face-centered cubic Ag, single nickel impurity atom; ML-r²SCAN; solution energy relative to the elemental solute: 0.94 eV
Ir (space group Fm-3m), single magnesium impurity atom; ML-r²SCAN; solution energy relative to the elemental solute: -0.77 eV